InP/Ga0.5625In0.4375As, (110) orientation, at the in-plane lattice constant of Ge; ML-HSE06 + spin-orbit coupling (remark: this method failed a lab check); electron barrier from the first layer into the second -0.15 eV
PbTiO3/NaTa0.25Sb0.75O3 on Ba0.5Ca0.5ZrO3(001); an ML model of a dielectric-dependent hybrid + spin-orbit coupling (remark: this method failed a lab check); hole barrier from the first layer into the second 1.41 eV